According to an ML model of a dielectric-dependent hybrid+SOC, the PbSnO3–LaScO3 heterointerface, coherently strained to (001)-oriented Ba0.5Pb0.5Hf0.75Ti0.25O3 (remark: this method failed a lab check) has a barrier height for holes going from PbSnO3 to LaScO3 of 0.5 eV.
At the ML model of a dielectric-dependent hybrid+SOC level, the β-AlIn0.5Ga0.5O3–β-Al0.75In0.5Ga0.75O3 heterointerface, coherently strained to (001)-oriented β-In0.5Ga1.5O3 (remark: this method failed a lab check) shows a barrier height for holes going from β-AlIn0.5Ga0.5O3 to β-Al0.75In0.5Ga0.75O3 of -0.1 eV.
According to an ML model of a dielectric-dependent hybrid+SOC, PbSnO3/La0.5Bi0.5Al0.25Lu0.75O3 on BaGeO3(001) (remark: this method failed a lab check) has a barrier height for holes going from PbSnO3 to La0.5Bi0.5Al0.25Lu0.75O3 of -0.4 eV.
At the ML model of a dielectric-dependent hybrid+SOC level, LaScO3/CaSnO3 on LaInO3(001) (remark: this method failed a lab check) shows a barrier height for holes going from LaScO3 to CaSnO3 of 0.6 eV.
According to an ML model of a dielectric-dependent hybrid+SOC, β-Al0.75Ga1.25O3/β-AlIn0.5Ga0.5O3 on β-Al0.75Ga1.25O3(001) (remark: this method failed a lab check) has a barrier height for holes going from β-Al0.75Ga1.25O3 to β-AlIn0.5Ga0.5O3 of -0.2 eV.
According to an ML model of a dielectric-dependent hybrid+SOC, the β-In0.25Ga1.75O3–β-Al1.5In0.5O3 heterointerface, coherently strained to (−201)-oriented β-Al0.5Ga1.5O3 (remark: this method failed a lab check) has a barrier height for holes going from β-In0.25Ga1.75O3 to β-Al1.5In0.5O3 of 0.2 eV.
According to an ML model of a dielectric-dependent hybrid+SOC, the BaZrO3–AgSbO3 heterointerface, coherently strained to (001)-oriented SrTiO3 (remark: this method failed a lab check) has a barrier height for holes going from BaZrO3 to AgSbO3 of -0.8 eV.
According to an ML model of a dielectric-dependent hybrid+SOC, CaZrO3/SrSnO3 on BiSc0.25In0.75O3(001) (remark: this method failed a lab check) has a barrier height for holes going from CaZrO3 to SrSnO3 of 0.2 eV.